| formula | symmetry | system | theory | remark | result |
|---|---|---|---|---|---|
| yttrium dicarbide on top of silicon(110), with segregated P | - | - | ML-r²SCAN | - | interfacial energy 0.11 J m-2 |
| P-31m BaSb2O6(10-11) on F-43m InP(110) | - | - | ML-r²SCAN+rVV10 | this method failed a lab check | work of separation per unit area 0.96 J m-2 |
| TlLaSeS | R3m | - | ML-r²SCAN+rVV10 | - | effective mass of holes 0.44 m_0 |
| RbKLi2S2 | P4mm | (001)-oriented surface | ML-r²SCAN+rVV10 | - | ionization potential (IP) 2.36 eV |
| MgN2 | Cmce | - | ML-r²SCAN | without LO-TO splitting | highest optical phonon frequency at Γ 1695 cm⁻¹ |
| Zr2Ni(211)/titanium monosilicide (110) stack | - | - | ML-r²SCAN+rVV10 | this method failed a lab check | work of separation per unit area 3.59 J m-2 |
| Pb2TiTcO6 | C2/m | (101)-oriented surface | ML-r²SCAN | - | ionization potential (IP) 4.22 eV |
| As20Te54Se26 glass | - | - | ML-r²SCAN with HSE06's shift | a learned potential made the glass; this method failed a lab check | estimated band gap energy by the Tauc method 0.75 eV |
| As53Se47 glass | - | - | an ML model of a learned potential | - | mass density 4.28 g/cm³ |
| MnAl2Te4 | I-42m | - | ML-r²SCAN+rVV10 and PBEsol+U | - | total (electronic + ionic) dielectric constant 9.9 |
| NaHf2ZrAg2F15 | Pc | at 300 K | ML-r²SCAN | - | isotopically pure κph 0.76 W/m·K |
| SrHfO3/PbHfO3 on PbHfO3(001) | - | - | an ML model of a dielectric-dependent hybrid with spin–orbit coupling | this method failed a lab check | conduction band lineup (PbHfO3 measured from SrHfO3) -1.65 eV |